Machine-learning estimates, not calculations

| Compound | Method | Remark | Result |
|---|---|---|---|
| bcc Mo(110)/rhombohedral AgInO<sub>2</sub>(01-12) interface | ML-predicted r²SCAN+rVV10 | this method failed a lab check: work of separation | work of separation per unit area 2.4 J/m^2 |
| Sr(111) on BaO(001) (rock salt structure) | ML-predicted r²SCAN+rVV10 | this method failed a lab check: a work of adhesion's change between two substrates | interface separation energy 0.7 J/m^2 |
| orthorhombic NiGe(011)/tetragonal BiOCl(001) interface | ML-predicted r²SCAN+rVV10 | this method failed a lab check: work of separation | work of separation per unit area 0.3 J/m^2 |
| hexagonal ScB<sub>2</sub>(0001)/cubic Ir(111) interface | ML-predicted r²SCAN+rVV10 | - | work of separation per unit area 5.4 J/m^2 |